Machine-learning estimates, not calculations

CrB-type TaB(010)/trigonal PtSe2(0001) interface | ML-estimated r2SCAN+rVV10 | work of separation 2.87 J/m²
P63mc ZnS(0001)B on R-3m Sb2Te3(0001) | ML-estimated r2SCAN+rVV10 | work of separation 0.26 J/m²
hexagonal Be(0001)/rhombohedral NaInSe2(10-14) interface | ML-estimated r2SCAN+rVV10 (remark: this method failed a lab check: work of separation) | work of separation 0.52 J/m²
cubic LaTe(100)/TiAl3-type NbGa3(101) interface | ML-estimated r2SCAN+rVV10 | work of separation 1.51 J/m²
hexagonal WB2(10-12)/orthorhombic OsP2(001) interface | ML-estimated r2SCAN+rVV10 (remark: this method failed a lab check: work of separation) | work of separation 3.22 J/m²
fcc Cu(100)/tetragonal InGaSb2(112) [zincblende (110)] interface | ML-estimated r2SCAN+rVV10 (remark: this method failed a lab check: work of separation) | work of separation 1.68 J/m²
P6422 TaSi2(0001) on Fm-3m NaH(100) | ML-estimated r2SCAN+rVV10 (remark: this method failed a lab check: work of separation) | work of separation 1.26 J/m²
tetragonal YPO4(110)/hexagonal InGaO3(0001) interface | ML-estimated r2SCAN+rVV10 | work of separation 0.78 J/m²